Output of a DFT surrogate (not simulated directly)

When CaAlSeN (Pca21) is calculated with ML-hybrid DFT (HSE06), the ε∞ is 4.83. We ran ML-r²SCAN+rVV10 with HSE06 band edges on LaPd₃(100)/Rb₂PtS₂(011) (remark: this method failed a lab check) and found that its n-SBH is 0.81 eV. We ran ML-DFT (r2SCAN) on the amorphous SiO₂/HfO₂ interface modified by an oxide layer of 75 at.% Tb and 25 at.% Nb on a cation basis (remark: a learned potential made the glass; this method failed a lab check; the HfO2 is largely crystalline) and found that its threshold voltage shift is -0.285 V. We ran ML-r²SCAN+rVV10 with HSE06 band edges on Sc on Mg's site in Mg2Sn2As3P (C2) (remark: further charges may be stable) and found that its ε(0/+1) − Ev is 1.47 eV. We ran ML-r²SCAN+rVV10 with HSE06 band edges on a vanadium dopant on a Cd site in ordered Mg₀.₅Cd₂.₅SiGe₂As₅ (P1̄, no. 2) (remark: further charges may be stable) and found that its ε(0/+1) − Ev is 0.40 eV. When BaAl₂Ge₂Ir₁₀Pd₈ (C2/m, no. 12) is calculated with ML-DFT (r2SCAN), the shear elastic modulus is 74 GPa. When Sn(100)/AlF₃(112̄0) is calculated with ML-r²SCAN+rVV10 with HSE06 band edges, the n-SBH is 1.35 eV. We ran an ML model of a dielectric-dependent hybrid with spin–orbit coupling on the NaTaO₃/Sr₀.₅Pb₀.₅Hf₀.₇₅Sn₀.₂₅O₃ heterojunction on NdGaO₃(001) (remark: this method failed a lab check) and found that its Ev(NaTaO₃) - Ev(Sr₀.₅Pb₀.₅Hf₀.₇₅Sn₀.₂₅O₃) is -1.24 eV. When the β-Ga₁.₂₅Al₀.₇₅O₃/β-Ga₀.₅Al₁.₅O₃ heterojunction on β-Ga₂O₃(001) is calculated with an ML model of a dielectric-dependent hybrid with spin–orbit coupling (remark: this method failed a lab check), the Ev(β-Al₀.₇₅Ga₁.₂₅O₃) - Ev(β-Al₁.₅Ga₀.₅O₃) is 0.23 eV. We ran ML-r²SCAN with HSE06 band edges on an YAg contact on Si(001), with Be segregation (remark: this method failed a lab check) and found that its n-SBH is 0.16 eV. When Au alloyed with N (T = 600 K) is calculated with ML-DFT (r2SCAN), the Gibbs energy of GB segregation is -0.33 eV. When amorphous TaTiWOx (Ta:Ti:W = 43:30:27) is calculated with ML-r²SCAN with HSE06's shift (remark: a learned potential made the glass; this method failed a lab check), the estimated Tauc bandgap Eg is 4.12 eV.